These notes report only estimates from a machine-learned model of what the named methods would give, not calculations or measurements. Some random noise has been added.

In the estimated HSE06 description of interstitial Co next to interstitial Ru in monoclinic ZrO2 (P21/c), the pairing energy (energy released on pairing) for neutral defects is about 0.39 eV.
Turning to a Te–In defect pair (Te_N–In_Al) in AlN, the estimated HSE06 Eb for neutral defects (energy released on pairing) amounts to about 0.72 eV.
For tantalum at an interstitial site trapped by the In2V cluster in α-Ge (remark: all defects neutral), the stepwise interstitial binding energy at the estimated HSE06 level of theory is 2.4 eV.
Density functional theory with estimated HSE06 puts the E_bind (positive if bound) for neutral defects for arsenic on the oxygen site next to silicon on the oxygen site in beta-Ga₂O₃ at about -0.6 eV.
In the estimated HSE06 description of a complex of interstitial Ti and a Ca atom occupying a Mg lattice site in B1 MgO, the binding energy (positive means attraction) for neutral defects is 1.2 eV.
Next is C on Si's site next to interstitial Ti in diamond cubic Si (Fd-3m), where estimated HSE06 puts the binding energy (positive if they attract) (between neutral defects) at 0.5 eV.
The relaxed work of adhesion that estimated r2SCAN assigns to Bi (0001) in contact with tungsten carbide-type TaN (10-10) across an interface containing 8.9 silicon atoms per square nanometre (remark: not checked against measurements) is about 0.4 J m⁻².
